Within ML-r2SCAN+rVV10, CaY$_6$ThOLa$_7$ [P4/mmm, tetragonal] is found to have a formation energy from the elements of -0.36 eV atom⁻¹. Within ML-r2SCAN, GaCrTiO5 [Pnnm] is found to have a formation energy from the elements of -2.61 eV atom⁻¹.